Sc3Ge4 (scandium germanide) in Cmcm, #63, Ge diffusing interstitially, path: the easiest | ML-r2SCAN on a learned potential's paths | migration energy barrier 0.32 eV
V5CSb3 in P63/mcm, #193, vacancy-mediated vanadium self-diffusion, path: the easiest | ML-r2SCAN on a learned potential's paths | migration energy barrier 2.21 eV
La2Th2N3 in C2/m, N migration by the vacancy mechanism, path: the easiest | ML-r2SCAN on a learned potential's paths | migration energy barrier 2.05 eV
BaPdS (barium palladium sulfide) in P63/mmc, #194, vacancy-mediated Ba self-diffusion, ion charge: 2, path: the easiest | ML-r2SCAN+rVV10 on a learned potential's paths | migration energy barrier 1.56 eV
C13H15NO3 in P-1, #2, vacancy-mediated H self-diffusion, ion charge: 3, path: the easiest | ML-r2SCAN on a learned potential's paths | migration energy barrier 0.67 eV
RuSi3 (ruthenium silicide) in C2/m, #12, vacancy-mediated Ru self-diffusion, path: the easiest | ML-r2SCAN on a learned potential's paths | migration energy barrier 2.85 eV
Y2O3 (yttrium oxide) in P-3m1, #164, vacancy-mediated Y self-diffusion, ion charge: 3, path: the easiest | ML-r2SCAN on a learned potential's paths | migration energy barrier 2.43 eV
MgS (magnesium sulfide) in F-43m, #216, vacancy-mediated S self-diffusion, ion charge: -2, path: the easiest | ML-HSE06 on a learned potential's paths | migration energy barrier 1.41 eV